{"formula": "W–P–N glass (70 at.% W, 4 at.% P and 26 at.% N)", "xc": "ML-r²SCAN", "remark": "a learned potential made the glass", "density [g/cm³]": 16.01}
{"formula": "B-Si-O-N glass (cation ratio B:Si = 62:38, N/(N+O) = 0.5)", "xc": "ML-r2SCAN+rVV10", "remark": "a learned potential made the glass", "density [g/cm³]": 2.22}
{"formula": "TiGaNbOx glass (Ti:Ga:Nb = 87:9:4)", "xc": "ML-r2SCAN+rVV10", "remark": "a learned potential made the glass", "density [g/cm³]": 4.05}
{"formula": "amorphous Si74P26 oxynitride with 71% N", "xc": "ML-r2SCAN+rVV10", "remark": "a learned potential made the glass", "density [g/cm³]": 2.95}
{"formula": "amorphous Zr66Al34 oxide", "xc": "ML-r2SCAN+rVV10", "remark": "a learned potential made the glass", "density [g/cm³]": 4.87}
{"formula": "As–P glass (47 at.% As and 53 at.% P)", "xc": "ML-r2SCAN+rVV10", "remark": "a learned potential made the glass", "density [g/cm³]": 3.62}
{"formula": "InBHfOx glass (In:B:Hf = 44:33:23)", "xc": "ML-r2SCAN+rVV10", "remark": "a learned potential made the glass", "density [g/cm³]": 6.32}
{"formula": "amorphous Ge34S43Se23", "xc": "ML-r2SCAN+rVV10", "remark": "a learned potential made the glass", "density [g/cm³]": 3.24}
{"formula": "Ag–Bi–Te glass (33 at.% Ag, 21 at.% Bi and 46 at.% Te)", "xc": "ML-r2SCAN+rVV10", "remark": "a learned potential made the glass", "density [g/cm³]": 7.54}
{"formula": "TaBiTiOx glass (Ta:Bi:Ti = 50:33:17)", "xc": "ML-r2SCAN+rVV10", "remark": "a learned potential made the glass", "density [g/cm³]": 7.64}
{"formula": "Fe–Ga–P glass (63 at.% Fe, 19 at.% Ga and 18 at.% P)", "xc": "ML-r²SCAN", "remark": "a learned potential made the glass", "density [g/cm³]": 7.21}
{"formula": "AlHfTiOx glass (Al:Hf:Ti = 64:20:16)", "xc": "ML-r2SCAN+rVV10", "remark": "a learned potential made the glass", "density [g/cm³]": 4.91}
{"formula": "ScPGeOx glass (Sc:P:Ge = 83:12:5)", "xc": "ML-r2SCAN+rVV10", "remark": "a learned potential made the glass", "density [g/cm³]": 3.73}
{"formula": "Si-Ba-Ti-O-N glass (cation ratio Si:Ba:Ti = 90:5:5, N/(N+O) = 0.29)", "xc": "ML-r2SCAN+rVV10", "remark": "a learned potential made the glass", "density [g/cm³]": 2.78}
{"formula": "SiAlNaHfOx glass (Si:Al:Na:Hf = 65:18:11:6)", "xc": "ML-r2SCAN+rVV10", "remark": "a learned potential made the glass", "density [g/cm³]": 2.72}
{"formula": "SiAlNbOx glass (Si:Al:Nb = 38:33:29)", "xc": "ML-r2SCAN+rVV10", "remark": "a learned potential made the glass", "density [g/cm³]": 3.11}
{"formula": "ZrZnSe glass (atomic ratio Zr:Zn:Se = 30:10:60)", "xc": "ML-r2SCAN+rVV10", "remark": "a learned potential made the glass", "density [g/cm³]": 5.34}
{"formula": "amorphous Si70B30 oxynitride with 43% N", "xc": "ML-r2SCAN+rVV10", "remark": "a learned potential made the glass", "density [g/cm³]": 2.41}
{"formula": "amorphous Hf52Al29La19 oxide", "xc": "ML-r2SCAN+rVV10", "remark": "a learned potential made the glass", "density [g/cm³]": 7.30}
{"formula": "strontium magnesium oxide glass (Mg/(Sr+Mg) = 0.27)", "xc": "ML-r2SCAN+rVV10", "remark": "a learned potential made the glass", "density [g/cm³]": 4.15}
{"formula": "Sb–Te–Se glass (42 at.% Sb, 15 at.% Te and 43 at.% Se)", "xc": "ML-r2SCAN+rVV10", "remark": "a learned potential made the glass", "density [g/cm³]": 5.42}
{"formula": "Hf-Al-Mg-O-N glass (cation ratio Hf:Al:Mg = 49:29:22, N/(N+O) = 0.08)", "xc": "ML-r2SCAN+rVV10", "remark": "a learned potential made the glass", "density [g/cm³]": 6.89}
{"formula": "TaTiMgOx glass (Ta:Ti:Mg = 78:16:6)", "xc": "ML-r2SCAN+rVV10", "remark": "a learned potential made the glass", "density [g/cm³]": 6.98}
{"formula": "Fe–Co–La glass (58 at.% Fe, 25 at.% Co and 17 at.% La)", "xc": "ML-r²SCAN", "remark": "a learned potential made the glass", "density [g/cm³]": 7.29}